According to ML-r²SCAN, BaPt4Sc5 (space group No. 123) has a predicted band gap of 0.00 eV.
According to ML-r²SCAN+rVV10, Ga3LuS6 (space group No. 205) has a predicted band gap of 1.97 eV.
At the ML-r²SCAN+rVV10 level, Y6GdSb3Se2 (space group C2/m) shows a predicted band gap of 0.00 eV.
According to ML-r²SCAN, Ag2InLu2 (space group No. 127) has a predicted band gap of 0.00 eV.
According to ML-r²SCAN, AuCuInPt (space group No. 119) has a predicted band gap of 0.00 eV.
According to ML-r²SCAN, Co5NiPt6 (space group No. 65) has a predicted band gap of 0.00 eV.
At the ML-r²SCAN+rVV10 level, Y6ZnTe2 (space group P-62m) shows a predicted band gap of 0.00 eV.
According to ML-r²SCAN+rVV10, BiLaO5Pt (space group No. 60) has a predicted band gap of 1.34 eV.
According to ML-r²SCAN, VMnRh4Ga2 (space group P4/mmm) has a predicted band gap of 0.00 eV.
According to ML-r²SCAN+rVV10, BrCl3F4N8Th8 (space group No. 166) has a predicted band gap of 2.20 eV.
At the ML-r²SCAN level, Rh3Sb4Th3 (space group No. 220) shows a predicted band gap of 0.68 eV.
According to ML-PBEsol, B2Co4Ti3Zr3 (space group No. 166) has a predicted band gap of 0.00 eV.
At the ML-r²SCAN+rVV10 level, ScSe3Sr (space group No. 12) shows a predicted band gap of 1.02 eV.
According to ML-r²SCAN, GeNi6S2 (space group No. 107) has a predicted band gap of 0.00 eV.
At the ML-r²SCAN level, Na2FeI4 (space group I-42m) shows a predicted band gap of 1.42 eV.
At the ML-r²SCAN+rVV10 level, Hf2K3LiTe6 (space group No. 12) shows a predicted band gap of 1.21 eV.